Neural-network predictions for materials that may not exist (not first-principles results)

ML-r2SCAN meta-GGA run on SrGaO(NdO₃) [Pbam, no. 55] finished: electron band mass = 0.48 m0
ML-r2SCAN+rVV10 with HSE06 band edges run on cubic La₂Zr₂O₇(110)/tetragonal Ga₂AsP(100) [zincblende (110)] heterojunction finished: valence-band edge of La₂Zr₂O₇ above that of Ga₂AsP = -2.99 eV
ML-r2SCAN+rVV10 run on C₂H₂AgClN₂S₂ [P2₁2₁2₁, no. 19] finished: valence-band hole effective mass = 4.9 m0
ML-r2SCAN meta-GGA run on (111̄)-oriented Cr₅Si₂ surface [C2/c, no. 15] finished: work function = 4.19 eV
ML-r2SCAN meta-GGA run on (011̄)-oriented Ca₄TiN₄ surface [P1̄, no. 2] finished: E_vac − E_VBM = 2.33 eV
ML-r2SCAN meta-GGA run on Ti₄GaSnN₂ [P6̄m2, no. 187] finished: estimated energy band gap = 0.00 eV
ML-r2SCAN+rVV10 with HSE06 band edges run on tetragonal PtS(101)/tetragonal CuInSe₂(110) heterojunction finished: valence-band edge of PtS above that of CuInSe₂ = -0.06 eV
ML-r2SCAN meta-GGA run on AlAgTePd5 [C2/m], (201) surface finished: OOH adsorption energy (r2SCAN) = 3.33 eV
ML-r2SCAN meta-GGA run on Sr₃(BO₃)₂ [R3̄c, no. 167] (remark: without LO-TO splitting) finished: ω_max(Γ) = 1263 cm-1
an ML model of a learned potential run on a-Ga₈Se₇₉S₁₃ finished: density ρ = 3.92 g cm⁻³
ML-r2SCAN+rVV10 run on Hf₂IrS₆ [P1̄, no. 2] finished: estimated energy band gap = 0.00 eV
an ML model of a dielectric-dependent hybrid+SOC run on PbHfₓTi₁₋ₓO₃ (x = 0.25)/LaₓY₁₋ₓScO₃ (x = 0.5) heterojunction, pseudomorphic on K₀.₅Na₀.₅TaO₃(001) (remark: this method failed a lab check) finished: conduction-band edge of La₀.₅Y₀.₅ScO₃ above that of PbHf₀.₂₅Ti₀.₇₅O₃ = 2.90 eV
ML-r2SCAN meta-GGA run on HfZr₃V₅CrMo₄ [Pmn2₁, no. 31] finished: intraband plasma frequency = 2.47 eV
ML-r2SCAN+rVV10 with HSE06 band edges run on tetragonal ZrGeO₄(001) with an orthorhombic Ni₂Ge(001) overlayer (remark: this method failed a lab check) finished: Schottky barrier height for electrons = 1.31 eV
ML-r2SCAN+rVV10 run on orthorhombic CaNb₂O₆(010)/cubic GaAs(100) interface, lattice match 2 (remark: this method failed a lab check) finished: work of separation W_sep = 0.81 J/m²
ML-r2SCAN meta-GGA run on a-Ir₄₉B₄₅Zr₆ (remark: a learned potential made the glass; the modulus is about 15% above a fully relaxed glass's) finished: Young's modulus = 185 GPa
ML-r2SCAN meta-GGA run on (110)-oriented NbScAl surface [Amm2, no. 38] finished: γ_surf = 1.74 J/m²
ML-r2SCAN+rVV10 run on amorphous 41HfO₂-32ZrO₂-27TiO₂ (mol%) (remark: a learned potential made the glass) finished: energy of formation = -3.60 eV/atom
ML-r2SCAN meta-GGA run on (101̄0)-oriented MnHgTeS surface [P6₃/m, no. 176] finished: γ_surf = 0.17 J/m²
ML-r2SCAN+rVV10 with HSE06 band edges run on hexagonal CaIn₂P₂(0001) with a hexagonal VB₂(101̄1) overlayer (remark: this method failed a lab check) finished: Schottky barrier height for electrons = 1.12 eV
ML-r2SCAN+rVV10 run on In2BiAs [I-42d], (110) surface finished: γ_surf = 0.53 J/m²
ML-HSE06 hybrid DFT run on (001)-oriented Li₄SO₅ surface [C2/c, no. 15], from the bulk band edges finished: E_vac − E_VBM = 6.66 eV
ML-r2SCAN meta-GGA run on crystalline Os₃Tc on a-ZrO₂, interfacial oxygen 4.5 nm⁻² (remark: a learned potential made the glass) finished: W_sep (unrelaxed) = 2.11 J/m²
ML-r2SCAN meta-GGA run on ErTePd [Pnma, no. 62] finished: formation enthalpy = -1.18 eV/atom
ML-r2SCAN with HSE06 band edges run on Li₂Mo₂O₇ [P1̄, no. 2], substitutional Ru impurity at the O site (RuO), defect formation energy minimized over growth conditions (remark: further charges may be stable) finished: energy of defect formation with the Fermi level at the gap centre = 3.30 eV
ML-r2SCAN+rVV10 run on Pb₅Ti₄S [I4/m, no. 87] finished: shear modulus G = 30.8 GPa
ML-r2SCAN with HSE06 band edges run on V₃Si/O-terminated diamond(110) contact (remark: this method failed a lab check) finished: Schottky barrier height for electrons = 3.28 eV
ML-r2SCAN meta-GGA run on amorphous 44.8Al₂O₃-16.4P₂O₅-27.6SiO₂-11.2K₂O (mol%) (remark: a learned potential made the glass) finished: static dielectric constant ε_0 = 5.80
ML-r2SCAN+rVV10 with HSE06 band edges run on ordered Mg₀.₂Cd₀.₈Se [R3m, no. 160], substitutional S impurity at the Se site (SSe), defect formation energy minimized over growth conditions (remark: further charges may be stable) finished: energy of defect formation with the Fermi level at the gap centre = 0.07 eV
ML-r2SCAN+rVV10 with HSE06 band edges run on Cr(110) coating on rutile-structured MgF₂(100) finished: Schottky barrier height for electrons = 2.75 eV
ML-HSE06+SOC run on AlAs₀.₃₁₂₅P₀.₅₆₂₅Sb₀.₁₂₅/AlP heterojunction, pseudomorphic on GaP(001) (remark: this method failed a lab check) finished: valence-band edge of AlAs₀.₃₁₂₅P₀.₅₆₂₅Sb₀.₁₂₅ above that of AlP = 0.82 eV
ML-r2SCAN meta-GGA run on NbRh₄Te [I4/mmm, no. 139] finished: unscreened plasma frequency ω_p from the r²SCAN functional = 3.79 eV